# Neural-network predictions (not simulated directly)

With ML-DFT-r2SCAN, we obtain for IrV7 (Fm-3m) a plasma frequency of 5.6 eV.
With ML-DFT-r2SCAN, we obtain for Fe2Ni8In (C2/m) a plasma frequency of 5.1 eV.
With ML-DFT-r2SCAN, we obtain for Hf2TlFeCoSb (I4/mmm) a plasma frequency of 2.7 eV.
Calculations on La3WGe2 (Pnma) with ML-DFT-r2SCAN yield a plasma frequency of 1.5 eV.
Calculations on Cr3Rh4Si (Pbcn) with ML-DFT-r2SCAN yield a plasma frequency of 2.3 eV.
Calculations on Sm2Mn15Cd3In2Pt (P-6m2) with ML-DFT-r2SCAN yield a plasma frequency of 1.7 eV.
With ML-r2SCAN+rVV10, we obtain for K2Ba3Sb3 (P63/mcm) a plasma frequency of 1.0 eV.
With ML-r2SCAN+rVV10, we obtain for AgAsSe (Pnma) a plasma frequency of 0.7 eV.